Properties predicted by machine learning for possibly hypothetical materials (not simulated directly):

compound & functional & remark & interfacial work of separation [J/m^2] \\
\hline
cubic RbF (100) grown on hexagonal Ti2GaC (0001) & ML-r²SCAN+rVV10 & this method failed a lab check & 1.30 \\
Pm-3m RbAu(110) on Fm-3m Cu(110), fit 2 & ML-r²SCAN+rVV10 & this method failed a lab check & 1.43 \\
anti-Ruddlesden-Popper Ca4P2O (101) grown on β-Ba2TiO4 (10-1) & ML-r²SCAN+rVV10 & this method failed a lab check & 1.18 \\
rhombohedral Al2O3 (0001) grown on cubic K2Pt (111) & ML-r²SCAN+rVV10 & this method failed a lab check & 1.47 \\
rhombohedral Pt3Te4 (0001) grown on cubic MgAg (100) & ML-r²SCAN+rVV10 & this method failed a lab check & 1.24 \\
spinel ZnAl2S4 (111) grown on C15 NdPt2 (111), fit 2 & ML-r²SCAN+rVV10 & this method failed a lab check & 2.74 \\
rock-salt KI (100) grown on tetragonal SnF4 (001) & ML-r²SCAN+rVV10 & this method failed a lab check & 0.18 \\
P63/m Si3N4(10-10) on Pca21 HfO2(110) & ML-r²SCAN+rVV10 & this method failed a lab check & 2.95 \\
tetragonal NbAs (001) grown on tetragonal BaWO4 (001) & ML-r²SCAN+rVV10 & this method failed a lab check & 1.78 \\
cubic InAs (110) grown on cubic ScPtSb (110) & ML-r²SCAN+rVV10 & this method failed a lab check & 1.63 \\
tetragonal PrOCl (001) grown on cubic SrO (100) & ML-r²SCAN+rVV10 & this method failed a lab check & 0.32 \\
cubic ErNiSb (110) grown on tetragonal SnO (001) & ML-r²SCAN+rVV10 & this method failed a lab check & 0.93 \\
hexagonal Re (0001) grown on CrB-type NiB (111) & ML-r²SCAN+rVV10 & this method failed a lab check & 4.79 \\
P63/mmc Pt2B(0001) on Pnma Ta2Si(100) & ML-r²SCAN+rVV10 & this method failed a lab check & 4.61 \\
orthorhombic CrB (010) grown on orthorhombic AlGaN2 (110) [wurtzite (10-10)], fit 2 & ML-r²SCAN+rVV10 & this method failed a lab check & 2.90 \\
P6222 NbSi2(0001) on Pm-3m Ti3InN(110) & ML-r²SCAN+rVV10 & this method failed a lab check & 4.36 \\